Surrogate-model predictions

ML-predicted r2SCAN+rVV10 predicts that hexagonal CuS (0001) grown on hexagonal Ti5Si3 (0001) has a separation work of 4.05 J m-2.
ML-predicted r2SCAN+rVV10 predicts that R-3c Ni3C(11-23) on Cmcm Zr3AlN(001) has a separation work of 4.01 J m-2.
ML-predicted r2SCAN+rVV10 gives monoclinic Nb2Se3 (10-1) grown on hexagonal ZnO (10-10) (remark: this method failed a lab check: work of separation) a separation work of 0.65 J m-2.
ML-predicted r2SCAN+rVV10 gives tetragonal ZrO2 (101) grown on orthorhombic Ag3PS4 (100) a separation work of 0.65 J m-2.
ML-predicted r2SCAN+rVV10 predicts that corundum-structured Ga2O3 (11−20) covered by CuAu (101) (remark: this method failed a lab check: a work of adhesion's change between two substrates) has an ideal work of separation (W_sep) of 1.34 J m-2.
ML-predicted r2SCAN+rVV10 gives cubic Ag (111) grown on cubic CoAl (100) a separation work of 2.98 J m-2.
ML-predicted r2SCAN+rVV10 gives cubic CuBr (110) grown on tetragonal ZnSnAs2 (110) a separation work of 0.84 J m-2.
ML-predicted r2SCAN+rVV10 predicts that Im-3m W(111) on C2/m CuAl(001) has a separation work of 4.14 J m-2.
ML-predicted r2SCAN+rVV10 predicts that cubic Cu (100) grown on cubic Bi2Ir2O7 (110) has a separation work of 2.27 J m-2.
ML-predicted r2SCAN+rVV10 predicts that tetragonal Ba2HfS4 (001) grown on orthorhombic Sr2SnS4 (010) has a separation work of 0.46 J m-2.
ML-predicted r2SCAN+rVV10 gives hexagonal Zr5Si3 (10-10) grown on hexagonal Hf (10-11) a separation work of 3.7 J m-2.
ML-predicted r2SCAN+rVV10 predicts that cubic ZrIr3 (111) grown on hexagonal V2AlC (0001) has a separation work of 6.35 J m-2.